- Zn₃MgGeB₃P₃O₁₈ in P-6c2: ML-r²SCAN, quasi-harmonic to first order r2SCAN-calculated average linear thermal expansivity at T = 300 K 3.1 ppm/K
- Ga₂VMn in I4/mmm: ML-DFT (r2SCAN) G 62 GPa